Learned estimates of DFT results for materials that may not exist

1. Ra2U4Pt3 (Pca2_1, orthorhombic): ML-r2SCAN+rVV10 modulus of elasticity in shear 19.6 GPa
2. Si8IrRh7 (P321, trigonal): ML-r²SCAN modulus of elasticity in shear 92 GPa